# Output of a DFT surrogate for materials that may not exist

Calculations on ZrAs on InGaAs2(110) with ML-r²SCAN yield a specific interfacial energy of 0.8 J/m2.

With ML-r²SCAN, we obtain for MnPt9Cu2 (P4/mmm) a formation energy from the elements of -0.3 eV per atom.

Calculations on the Ge2Mn2O5(OH)4 bilayer (space group No. 1) with ML-r²SCAN+rVV10 (remark: this method failed a lab check) yield an ideal work of separation of 0.57 J/m2.

Calculations on Zr3Au in contact with BAs(001) with ML-r²SCAN with HSE06 band edges (remark: this method failed a lab check) yield an electron injection barrier of 1.0 eV.

Calculations on the point defect H_i in orthorhombic Zn2GaO2N (Cmc2_1, #36) with an ML model of the study of a defect (r²SCAN, against HSE06's band edges) (remark: further charges may be stable) yield a defect formation energy for a midgap Fermi level, minimized over the allowed atomic chemical potentials of 0.5 eV.

Calculations on Ag(H3)3 (P-1) with ML-r²SCAN+rVV10 yield an effective mass of electrons of 0.7 m₀.

With ML-r²SCAN+U and HSE06, we obtain for SrNiVO(PO4)2 (Pnma) a static k value of 9.

With an ML model of a dielectric-dependent hybrid + spin-orbit coupling, we obtain for KNb0.5Sb0.5O3/NaSbO3 on Ca0.5Pb0.5HfO3(001) (remark: this method failed a lab check) a conduction-band offset (NaSbO3 minus KNb0.5Sb0.5O3) of -1.8 eV.